Surrogate-model predictions

surrogate r2SCAN+rVV10 gives Pm-3m TbZn(110) on Pm-3m ScAl3(110) an interface separation energy of 2.2 J m⁻². surrogate r2SCAN+rVV10 predicts that rock-salt HoAs(100) on top of rhombohedral NaInSe₂(10-14) (remark: this method failed a lab check: work of separation) has an interface separation energy of 1.1 J m⁻². surrogate r2SCAN+rVV10 gives hexagonal AlN(10-10) on top of tetragonal KAlF₄(001) an interface separation energy of 0.4 J m⁻². surrogate r2SCAN+rVV10 gives cubic NaBr(100) on top of orthorhombic MoO₃(100) an interface separation energy of 0.2 J m⁻².